A fitted model's guesses for known or invented materials (not calculations):

We ran ML-r2SCAN on a dilute Ti solute in fcc copper and found that its dissolution energy from the elemental solute is 0.26 eV.
We ran ML-HSE06 + SOC on the In0.1875Al0.125Ga0.6875Sb–AlSb heterointerface, (001) orientation, at the in-plane lattice constant of GaSb (remark: this method failed a lab check) and found that its Ec(AlSb) - Ec(In0.1875Al0.125Ga0.6875Sb) is 0.40 eV.
When Li3TlSbP3O8F8 (Pc) is calculated with ML-r2SCAN+rVV10, the static dielectric constant is 7.1.
When the SrSnxTi1−xO3 (x = 0.75)–LaScO3 heterointerface, (001) orientation, at the in-plane lattice constant of KTa0.25Nb0.75O3 is calculated with an ML model of a dielectric-dependent hybrid + SOC (remark: this method failed a lab check), the Ev(SrSn0.75Ti0.25O3) - Ev(LaScO3) is -0.46 eV.
We ran ML-PBEsol + SOC on the terbium hafnium boride TbHfB3 (R-3m) and found that its intrinsic resistivity at 300 K is 15.8 micro-ohm cm.
We ran ML-r2SCAN on amorphous Zr0.5Ta0.26Si0.24O2.13 (remark: a learned potential made the glass) and found that its dielectric constant κ (static) is 15.5.
We ran ML-r2SCAN+rVV10 on Cs2LaLuSe2S2 (Pm) and found that its compression modulus is 41.1 GPa.
We ran ML-r2SCAN on Ce5Co2Sn3Pt3 (P2/m) and found that its modulus of rigidity (G) is 33.8 GPa.
When Ag2SnHgSe3S (Pmn21) (temperature: 300) is calculated with ML-r2SCAN+rVV10, the directionally averaged lattice thermal conductivity κl at 300 K for a monoisotopic composition (Peierls–Boltzmann equation, r2SCAN) is 0.318 W/m·K.
We ran ML-r2SCAN with HSE06's shift on amorphous Ge44Sb25Se11Si20 (remark: a learned potential made the glass; this method failed a lab check) and found that its estimated Tauc gap is 0.43 eV.
We ran ML-r2SCAN on Mg2Er on AlAs(110) and found that its interfacial energy σ is -0.55 J/m2.
When substitutional In on the Si site (In_Si) in RuSi (ruthenium monosilicide) (P213) is calculated with ML-r2SCAN with HSE06 band edges (remark: further charges may be stable), the charge-state transition level (0/-) referenced to the VBM is 0.00 eV.
We ran ML-r2SCAN on the Mg-Fe-Al compound Mg3Fe2Al7 (C2/c) and found that its ΔEf is -0.08 eV/atom.
When the (110) surface of Cu-Sn compound CuSn2 (Pnnm) is calculated with ML-r2SCAN, the E_surf is 0.57 J/m2.
We ran ML-r2SCAN on Ca3GeO5 (I4/mcm) and found that its static dielectric constant is 15.9.
When MnSr2S4O16 (P21/c) is calculated with ML-r2SCAN+U and HSE06, the static dielectric constant is 6.9.
We ran ML-r2SCAN on the Pd-Cu-Al compound PdCu14Al (Amm2) and found that its Drude plasma energy ħΩ_p is 6.42 eV.
When interstitial Ta in Sr2TaP3 (C2/c) is calculated with ML-r2SCAN with HSE06 band edges (remark: further charges may be stable), the charge-state transition level (+/0) referenced to the VBM is 1.01 eV.
We ran ML-r2SCAN, from the Fermi surface on Co4TeSb12 (Im-3) and found that its average Drude plasma frequency is 2.23 eV.
We ran ML-r2SCAN+rVV10 with HSE06 band edges on an Ag(111) contact on LaCuO2(01-12) (remark: this method failed a lab check) and found that its barrier height ΦBn is 1.63 eV.
When TiMo4Co3 (R-3m) is calculated with ML-r2SCAN, the Drude plasma energy ħΩ_p is 3.21 eV.
When substitutional Sb on the Te site (Sb_Te) in bismuth tin telluride Bi2Sn2Te5 (P-3m1) is calculated with ML-DD-RSH-CAM (remark: further charges may be stable), the charge-state transition level (0/-) referenced to the VBM is 0.00 eV.
When the β-(AlxGa1−x)2O3 (x = 0.375)–β-(AlxGa1−x)2O3 (x = 0.75) heterointerface, (001) orientation, at the in-plane lattice constant of β-Al1.5In0.5O3 is calculated with an ML model of a dielectric-dependent hybrid + SOC (remark: this method failed a lab check), the Ec(β-Al1.5Ga0.5O3) - Ec(β-Al0.75Ga1.25O3) is 0.64 eV.
When amorphous Y0.47Mg0.34Si0.11Sr0.08O1.345 is calculated with an ML model of a learned potential, the density is 4.24 g/cm^3.